Estimates, from a fitted model

For each compound: ML-estimated elastic constant C11 [gigapascals]; ML-estimated volume per atom [Å³]; ML-estimated melting point [K]; ML-estimated shear modulus [GPa]; ML-estimated thermal conductivity [W/(m K)]
Ag0.1568Cu1.8032S | 113 15.86 1204 24.3 0.69
Cu0.95Au0.05 (space group Fm-3m, no. 225) | 175 12.03 1272 49.4 271
Fe0.47Co0.53 | 255 11.63 1797 87 154
BaIrBrF5 | 59 16.75 925 17.9 1.31
PH2Sb2I (space group P-3m1, no. 164) | 39.5 25.3 496 9.8 1.82
AlPd3 (space group Pm-3m) | 222 14.32 1636 60 44.2
ZrFeCoSi | 294 13.34 1797 98 14.4
ordered Cs0.5Rb0.5I | 25.5 48.2 850 6.1 0.92
CaVO4 | 156 13.38 1494 36.7 4.39
CeIn12Ru4 | 153 21.6 1270 48.1 4.79
Zn0.666Mn0.074Fe0.18Mg0.08Al1.99O4 | 291 9.60 2016 102 7.4
Pt0.7O0.3 | 311 13.75 1426 52 23.5
Ta0.91Re0.09 | 305 17.78 2939 83 29.4
Mo3Sb6.62Te0.38 | 182 22.2 1473 61 4.30
Y8CoIn2.85Sn0.15 (space group P63mc) | 95 27.4 1406 31.9 1.05
PCr4 | 245 11.84 1623 100 7.3